Compound & Symmetry & Method & Poisson coefficient \\
\hline
AlGeTe & P21 & ML-DFT (r2SCAN) & 0.227 \\
Ti$_{2}$HgCaO$_{6}$ & No. 26 & ML-DFT (r2SCAN) & 0.300 \\
SrAl2Ge2O8 & C2/c & ML-DFT (r2SCAN) & 0.337 \\
K3Cu2MgF9 & P4/mmm & ML-DFT (r2SCAN) & 0.298 \\
Sr2SiSe4 & Pnma & ML-r2SCAN+rVV10 & 0.349 \\
Li4AgBi2Pd & P4/mmm & ML-DFT (r2SCAN) & 0.328 \\
PtZr$_{2}$As$_{2}$ & No. 194 & ML-DFT (r2SCAN) & 0.348 \\
AlCa$_{2}$O$_{3}$Br & No. 129 & ML-r2SCAN+rVV10 & 0.224 \\
Mn$_{3}$PbCu$_{2}$O$_{8}$ & No. 212 & ML-r2SCAN+U & 0.333 \\
WVAsP & No. 31 & ML-DFT (r2SCAN) & 0.224 \\
MnCu$_{3}$Se$_{4}$ & No. 215 & ML-DFT (r2SCAN) & 0.279 \\
Be$_{2}$Pt$_{5}$Ti & No. 139 & ML-DFT (r2SCAN) & 0.313 \\
Ga$_{2}$Co$_{21}$P$_{6}$ & No. 225 & ML-DFT (r2SCAN) & 0.323 \\
Na(HNO3)3(NO3) & R3 & ML-r2SCAN+rVV10 & 0.313 \\
Rh$_{4}$SmS$_{5}$ & No. 166 & ML-r2SCAN+rVV10 & 0.319 \\
AuInZnSm & No. 129 & ML-r2SCAN+rVV10 & 0.336 \\